Surrogate-model predictions for known or invented materials (not first-principles results)

| formula | space group | theory | electron effective mass [electron masses] |
|---|---|---|---|
| monoclinic Tl3USn2S6 | C2/m, #12 | ML-r2SCAN | 7 |
| Bi2MgCl8 | P-1 | ML-r2SCAN | 1.4 |
| triclinic Ba3LaNbO7 | P1, #1 | ML-r2SCAN | 1.3 |
| NaYI4 | Imma | ML-r²SCAN+U | 1.0 |
| triclinic Se14H12O3 | P-1, #2 | ML-r²SCAN+rVV10 | 1.6 |
| Fr4TeBi2 | C2221 | ML-r²SCAN+rVV10 | 0.3 |
| tetragonal BaHg2NiCl8 | P42/nmc, #137 | ML-r²SCAN+U | 0.9 |
| tetragonal Na2HgGeTe4 | I-4, #82 | ML-r²SCAN+rVV10 | 0.4 |
| orthorhombic CsK2Rb3Na2O4 | Ibam, #72 | ML-r2SCAN | 0.4 |
| triclinic KLiBiSbHCl11 | P-1, #2 | ML-r²SCAN+rVV10 | 3 |
| monoclinic TiSiO3 | C2/m, #12 | ML-r²SCAN+U | 4 |
| triclinic In3ZrF7 | P1, #1 | ML-r²SCAN+rVV10 | 0.7 |
| Cs2Au2HfTe4 | C222 | ML-r²SCAN+rVV10 | 0.5 |
| trigonal RbAg3S2 | P-3m1, #164 | ML-r²SCAN+rVV10 | 0.4 |
| orthorhombic SmBi3BrCl3O4 | Amm2, #38 | ML-r2SCAN | 0.4 |
| CaSnCl4 | I41/amd | ML-r²SCAN+rVV10 | 0.8 |
| monoclinic Ra2CeNa2Se5 | C2/m, #12 | ML-r²SCAN+rVV10 | 37 |
| C8H5FN2O | P21/c | ML-r²SCAN+rVV10 | 5 |
| trigonal Al2InGe2Se4 | P-31m, #162 | ML-HSE06 with spin-orbit coupling where it matters, over all directions | 0.3 |
| monoclinic Mg2V3O8(OH) | P21/m, #11 | ML-r²SCAN+U | 14 |
| triclinic Ca2ZrCdIn4Se11 | P1, #1 | ML-r²SCAN+rVV10 | 0.6 |
| monoclinic RbBi(NO3)Cl3 | P21/c, #14 | ML-r2SCAN | 6 |
| monoclinic Na3YNd2S6 | C2/m, #12 | ML-r2SCAN | 0.6 |
| monoclinic CdGa2Si3O10·2H2O | Cc, #9 | ML-r2SCAN | 0.5 |
| AgBe2GaS4 | Cm | ML-HSE06 with spin-orbit coupling where it matters, over all directions | 0.3 |
| triclinic Fe4O5I3 | P-1, #2 | ML-r²SCAN+U | 4 |
| cubic Ba4CrSn3O12 | Im-3m, #229 | ML-r²SCAN+U | 10 |
| orthorhombic Na4BaCl6 | Cmcm, #63 | ML-r²SCAN+rVV10 | 1.1 |
| cubic BaMg2Sn3O9 | Pm-3m, #221 | ML-r2SCAN | 0.26 |
| Pu2CdIn4HgCl12 | P-1 | ML-r²SCAN+rVV10 | 28 |
| monoclinic Sr2HgO2I2 | C2/m, #12 | ML-r²SCAN+rVV10 | 0.5 |
| hexagonal Na3ErSi2O7 | P63/mcm, #193 | ML-r2SCAN | 0.5 |